Values estimated by a neural network for materials that may not exist (not simulated directly)

| crystal | space group | case | method | E_surf [J/m²] |
|---|---|---|---|---|
| LaTh2Sb3Te | Cc | (010) slab | ML-r2SCAN+rVV10 | 1.07 |
| CdGa7Al7SnAs16 | C2 | (102) slab | ML-DFT-r2SCAN | 0.74 |
| SrCaS2 | P63/mmc | (10-10) surface | ML-r2SCAN+rVV10 | 0.88 |
| FeTa2S6 | P-1 | (1-10) slab | ML-DFT-r2SCAN | 0.13 |